Estimates, from a fitted model

# ML-estimated average volume per atom [Å³]; ML-estimated Debye temperature [K]
GdGaSiH3NCl5 = 21 200
TbCu3H2N9O5 = 12.2 309
Ni2FeP2BO10 = 10.4 578
Na4Ge23 (sodium germanide) = 22 281
ZrIr2Si2 = 15.0 337
LiCaIn intermetallic = 25 266
Sr(GaF)2 = 17.5 305
SrCaCdSb2 (strontium calcium cadmium antimonide) = 31 223
LiInFeF6 (lithium indium iron fluoride) = 12.2 376
Cs2CdI3 = 47 98.5
Cs9Ga3O29P8 = 17.8 264
Ce3InP0.1868C0.7472N0.025 = 27 209
KB = 28 263
Ni2SeO4 = 11.4 461
K12Ga3P4 = 35 212
EuMgP2O7 = 12.4 476